# Approximate values from a learned model for known or invented materials (not first-principles results)

With ML-r²SCAN, we obtain for Zn$_{3}$Cs$_{4}$F$_{10}$(001) (space group Cmce, orthorhombic) (from the bulk band edges) a VBM depth below vacuum of 7.0 eV. Calculations on Lu$_{2}$BaO$_{4}$ (space group Pnma, orthorhombic) with ML-r2SCAN+rVV10 yield a heat of formation of -3.7 eV atom⁻¹. Calculations on F on Te's site in Cu2SiTe3 (space group Cc) (in the growth that favours it most) with ML-r2SCAN+rVV10 with HSE06 band edges (remark: further charges may be stable) yield a formation energy with the Fermi level at midgap of 2.0 eV. Calculations on NiCuV$_{4}$C$_{2}$ (space group I4/mmm, tetragonal) with ML-r²SCAN yield a Drude plasma frequency of 2.9 eV. Calculations on Li$_{4}$O$_{3}$ (space group R$\bar{3}$m, rhombohedral) with ML-r2SCAN, averaged at 300 K, over all directions yield an average hole effective mass of 2.6 m_e. Calculations on crystalline Re3Zn on amorphous ZrO2 with ML-r²SCAN (remark: a learned potential made the glass) yield a work of separation W$_{sep}$ without relaxation of 2.0 J m⁻². With ML-r²SCAN, we obtain for K$_{2}$TeCl$_{2}$F$_{4}$ (space group P$\bar{1}$, triclinic) a rigidity modulus of 7 GPa. Calculations on Pt$_{8}$Pd$_{2}$Ni$_{17}$Ce (space group Fmmm, orthorhombic) with ML-r²SCAN yield a Drude plasma frequency of 3.9 eV. Calculations on bilayer NbOsTe$_{4}$ with ML-r2SCAN+rVV10 (remark: this method failed a lab check) yield a work of separation of 0.37 J m⁻². With ML-HSE06 with spin–orbit coupling, we obtain for a GaN/Zn$_{0.75}$Mg$_{0.25}$O heterostructure, coherently strained to (0001)-oriented ZnO (remark: this method failed a lab check) a conduction band step from GaN to Mg$_{0.25}$Zn$_{0.75}$O of 0.0 eV. With ML-r²SCAN, we obtain for WMg$_{3}$N$_{4}$(010) (space group Pmn2$_{1}$, orthorhombic) a VBM depth below vacuum of 5.0 eV. With ML-r2SCAN+rVV10, we obtain for non-crystalline GeO$_{2}$–SrO–Al$_{2}$O$_{3}$ (62.6 mol% GeO$_{2}$, 25.7 mol% SrO, 11.7 mol% Al$_{2}$O$_{3}$) (remark: a learned potential made the glass) a Young's modulus of elasticity of 68 GPa. Calculations on GeSi$_{15}$S$_{32}$ (space group R$\bar{3}$, rhombohedral) with ML-B3LYP yield an estimated band-gap energy of 2.8 eV. With ML-r²SCAN, we obtain for Ba dissolved in Rh at 400 K a GB segregation free energy of -2.2 eV. Calculations on Y2Os2O7 (space group Fd-3m) with ML-r²SCAN yield an α$_{V}$/3 at 300 K of 7 ppm/K. With ML-r2SCAN+rVV10, we obtain for the Ba$_{3}$SnO(110) [Pm$\bar{3}$m]/Xe(110) [Fm$\bar{3}$m] interface (remark: this method failed a lab check) a work of separation of 0.1 J m⁻².